Surrogate-model predictions

According to ML-DFT-HSE06, C on Hf's site next to interstitial F in monoclinic HfO2 in P21/c (remark: shallow levels aren't counted) has a transition level above valence band (+2/+1) of 0.37 eV.